Estimates, from a fitted model

compound | ML-estimated bandgap [electronvolts]
K0.6Rb1.4Ge3SnO9: 4.55
PdNa2O3 [C2/c]: 1.48
Se0.94Te0.06S: 2.05
Zn3Ti2CeN6: 1.91
KGe2P3: 1.47
LiZn2AlS4: 4.14
BaNa2Sn0.95Ge0.05S4: 3.21
In2FeS3.55Te0.45: 1.30